β-Al1.25In0.25Ga0.5O3/β-Al1.5Ga0.5O3 on β-Al1.25Ga0.75O3(001) by an ML model of a dielectric-dependent hybrid with spin–orbit coupling (remark: this method failed a lab check) → valence band offset (β-Al₁.₂₅In₀.₂₅Ga₀.₅O₃ relative to β-Al₁.₅Ga₀.₅O₃) 0.15 eV